# Predictions of a model fitted to DFT

| compound | symmetry | theory | predicted band-gap energy [eV] |
|---|---|---|---|
| CeSn | Ama2, No. 40 | ML-hybrid DFT (HSE06) | 0.0 |